Estimates, from a fitted model

For each compound: ML-estimated highest phonon frequency [THz]; ML-estimated volume per atom [Å³]
rubidium thallium chloride Rb₂Tl₂Cl₆ 7.79 32.2
Cs3Tl2Au3O9 20.6 21.3
Cl₆Rb₃Tb 7.92 34.9
aluminum gold sulfide Al₂AuS₂ 15.0 20.8
TmVSn₄ intermetallic 6.72 22.4
Hf0.64Zr0.36SiO4 30.9 10.91
GeNb4Se8 9.80 21.4
AsErO₄ 26.9 12.83
MnSe₂Br 7.78 26.2
calcium vanadium oxide Ca₂VO₄ 20.5 11.89
sodium cadmium oxide NaCd₂O₄ 21.3 13.40
YTaAl₄ intermetallic 11.5 17.92
barium neodymium cadmium selenide BaNd₂CdSe₅ 6.60 27.7
CaCeAsO 13.1 21.7
BaZnBi2O5 19.9 16.52
rubidium praseodymium iodide Rb₃PrI₆ 4.15 48.4